Task: estimate the ML-r2SCAN+rVV10 result for tantalum phosphorus oxide glass (Ta0.77P0.23O2.5) (remark: a learned potential made the glass).
Answer: density (d) 6.22 g/cm3

Q: What does ML-r2SCAN+rVV10 give for Sn–As–Te–Se glass (7 at.% Sn, 33 at.% As, 21 at.% Te and 39 at.% Se) (remark: a learned potential made the glass)?
A: The density (d) is 4.91 g/cm3.